{"compound": "Ba2CeThO6", "space_group": "I-4m2", "method": "ML-DFT (r2SCAN)", "remark": "without LO-TO splitting", "highest zone-center phonon [cm⁻¹]": 634}
{"compound": "Ti3Ba3O8", "space_group": "P-1", "system": "(1-10) slab", "method": "an ML model of the study of adsorption in HSE06 (starting from r2SCAN's structures)", "adsorption energy of CO by HSE06 [eV]": -1.09}
{"compound": "LuK3P2", "space_group": "Ibam", "method": "ML-hybrid DFT (HSE06)", "estimated band gap [eV]": 1.83}
{"compound": "SiGe (100)–Ti3Pd5 interface", "method": "ML-DFT (r2SCAN)", "interface energy [J/m²]": 0.05}
{"compound": "Zn2Rh2CoGaTa2", "space_group": "P-4m2", "method": "ML-DFT (r2SCAN)", "plasma frequency [eV]": 2.58}
{"compound": "amorphous B60Si20Y10Ca10 oxide", "method": "ML-r2SCAN+rVV10", "remark": "a learned potential made the glass", "Young's modulus [GPa]": 55}
{"compound": "SrZnF4 (001) on top of BaF2 (110)", "method": "ML-r2SCAN+rVV10 with HSE06 band edges", "valence offset (film less substrate) [eV]": -0.20}
{"compound": "amorphous zirconium tungsten aluminum oxide (W/(Zr+W+Al) = 0.27, Al/(Zr+W+Al) = 0.15)", "method": "ML-r2SCAN with HSE06's shift", "remark": "a learned potential made the glass; this method failed a lab check", "estimated Tauc gap [eV]": 4.25}
{"compound": "Ca2N/monolayer phosphorene", "method": "ML-r2SCAN+rVV10 with HSE06 band edges", "remark": "this method failed a lab check", "electron barrier [eV]": 0.34}
{"compound": "WNb3", "space_group": "Immm", "system": "(100) slab", "method": "ML-DFT (r2SCAN)", "surface energy [J/m²]": 2.74}
{"compound": "SnMgNa2Se4", "space_group": "C2/m", "method": "ML-r2SCAN+rVV10", "static dielectric constant": 15.6}
{"compound": "TaKCs2Te4", "space_group": "I-42m", "method": "ML-r2SCAN+rVV10", "hole mass [m_e]": 1.05}
{"compound": "silicon(IV) selenide", "space_group": "Ibam", "system": "N-for-Se substitution", "method": "an ML model of the study of a defect (r2SCAN+rVV10, against HSE06's band edges)", "remark": "further charges may be stable", "defect's formation energy in mid-gap, under the growth that favours it [eV]": 2.34}
{"compound": "Sn2ZrTe4", "space_group": "Pbam", "system": "neutral vacancy on the Te sublattice, Te-rich", "method": "ML-r2SCAN+rVV10", "formation energy [eV]": 1.85}
{"compound": "a-Sb-Ge-Ga (18 at.% Ge and 12 at.% Ga, balance Sb)", "method": "an ML model of a learned potential", "density [g/cm³]": 5.56}
{"compound": "Bi2Al5Nb3P", "space_group": "P2/m", "method": "ML-DFT (r2SCAN)", "estimated band gap [eV]": 0.00}